Rough figures, taken from calculations and perturbed at random.

Approximate r2SCAN+rVV10 with HSE06 band edges predicts the valence-band edge of WS2 above that of Mo0.75W0.25S2 for a W0.25Mo0.75S2/WS2 van der Waals heterostructure (remark: this method failed a lab check: barrier for holes) to be -0.4 eV.
Question: For a PtTeSe/W0.75Mo0.25S2 van der Waals heterostructure (remark: this method failed a lab check: barrier for holes), what is the valence-band edge of Mo0.25W0.75S2 above that of PtTeSe in approximate r2SCAN+rVV10 with HSE06 band edges? Answer: -0.7 eV.
The approximate r2SCAN+rVV10 with HSE06 band edges data give the valence-band edge of HfS2 above that of WSeS for WSeS on HfS2 (remark: this method failed a lab check: barrier for holes) as -0.89 eV.
As for a LaOBr/ZrSe3 van der Waals heterostructure (remark: this method failed a lab check: barrier for holes), the valence-band edge of ZrSe3 above that of LaOBr with approximate r2SCAN+rVV10 with HSE06 band edges comes out at about 2.1 eV.
